Values estimated by a neural network for known or invented materials

[ML-r²SCAN] Ni4Nb4Zn in I4/mmm: universal anisotropy index = 0.95
[ML-r²SCAN] MnPd8 in P-1: width of hyperbolic range = 0.000 eV
[ML-r²SCAN] YRhO3 in Pnma: highest polar longitudinal frequency = 668 cm-1
[ML-DD-r²SCANH with spin-orbit coupling] AgCdScS3 in R3m: excess of the least direct gap over the band gap by DD-r2SCANH = 0.350 eV
[ML-r²SCAN] CoRe3Ge2Sb6As4Ru6 in Pm: cohesive energy = 4.71 eV/atom
[ML-r²SCAN+rVV10] SrCaOTe in Pnma, at 300 K: lattice thermal conductivity (c) = 2.49 W/(m K)
[ML-r²SCAN shifted to the HSE06 gap + SOC] Ti3Sn5Te5Rh4 in Pca2_1: birefringence at long wavelengths = 0.163
[ML-r²SCAN] CoAgSe4 in Fmm2: magnon bandwidth = 120 meV